We used a machine-learned model to estimate what the named method would give for every value below; these are not calculations or measurements. Some random noise has been added.

For the bismuth/germanium (001) heterointerface hosting the Bi-on-Ge substitution (remark: an idealized interface), the interface segregation energy (lowest-energy interface site minus semiconductor bulk site) at the ML-estimated r²SCAN level of theory is -1.2 eV.
Method: ML-estimated HSE; property: binding energy (positive if they attract) (between neutral defects); structure: the complex formed by C incorporated on the Sn sublattice and W incorporated on the Sn sublattice in α-OSn (P4/nmm); value: about 0.8 eV.
Next is a defect pair of an interstitial vanadium atom and a P-on-O substitution in rutile germanium oxide (P4_2/mnm), where ML-estimated HSE puts the association energy for neutral pair from neutral constituents (energy released on pairing) at about 2.9 eV.
For an interface holding H at 0.79 monolayer coverage between aluminum (111) and tantalum monoboride (111) (remark: not checked against measurements), the work of separation (relaxed, with the impurity staying on whichever surface gives the lower energy) at the ML-estimated r²SCAN level of theory is about 1.1 J/m².
[ML-estimated r2SCAN+rVV10] The relaxed work of separation for the rhodium (111)/Ta-terminated tungsten carbide-structured tantalum nitride (0001) boundary decorated with 2/3 ML of F (remark: this method has passed no lab check, and failed one on pairs that react) is 0.6 J/m².
[ML-estimated HSE] The association energy (> 0 is attractive) for neutral pair from neutral constituents for the Be-Cr pair (Be(Ti)–Cr(i)) in rutile (TiO2) is about 5.6 eV.
Note that the ML-estimated r²SCAN segregation energy per dopant atom for the Al₀.₆Si₀.₄O₁.₇/silicon (001) interface with interstitial F (remark: an idealized interface; a learned potential made the glass) is -1.5 eV.
The table lists the ML-estimated r²SCAN impurity-modified work of separation for copper (111)/molybdenum dioxide (100) with F at 6.1 atoms per nm² between film and substrate (remark: not checked against measurements) as 0.6 J/m².
Q: What is the ML-estimated r²SCAN segregation energy per dopant atom for the Fe interstitial at the interface of lithium on silicon (001) (remark: an idealized interface)? A: -0.8 eV.
Here the association energy for neutral defects (positive = bound) for the La–Zr complex (La$_\text{Ge}$–Zr$_\text{Si}$) in zinc blende Si$_{0.5}$Ge$_{0.5}$ (modeled as an ordered alloy) is given by ML-estimated HSE as 2.8 eV.
As for the first-neighbour pair formed by an adsorbed Zn atom and the H adatom in 1L molybdenum diselenide, the pair binding strength (energy by which the neutral pair lies below its separate neutral constituents) with ML-estimated HSE comes out at 1.9 eV.
The ML-estimated HSE result for the complex binding energy (neutral pair from neutral constituents, > 0 is attractive) of a nearest-neighbor Sb_Ge–Pd_i pair in zinc-blende Si0.5Ge0.5 (alloy in an ordered configuration) is about 0.3 eV.
The short answer is that the ML-estimated HSE capture energy (drop in energy on adding one neutral interstitial to the neutral cluster) for an interstitial C atom held at the vacancy-centred AlV cluster in α-Ge is 4.8 eV.
We consider a substitutional Se atom at the junction of scandium (hcp) and germanium (111) (remark: an idealized interface), for which the ML-estimated r²SCAN interface segregation energy (referenced to the dopant inside the semiconductor, negative if the best interface site attracts it) is -3.6 eV.
Checked the ML-estimated r²SCAN segregation energy per atom (most stable interface position minus a position inside the semiconductor) for interstitial Ti at the interface of silicon (110) with an overlayer of tungsten monoboride (remark: an idealized interface) and got -2.7 eV.
If ML-estimated HSE is used for Cr on Si's site next to Fe on Si's site in Si2N2O (Cmc21), the resulting binding energy (neutral pair from neutral constituents, positive if bound) is 1.59 eV.
Note on Cd on Ge's site next to Cd on Ge's site in diamond-cubic Ge (Fd-3m): binding energy E_b (neutral defects, positive if bound) with ML-estimated HSE is 0.9 eV.
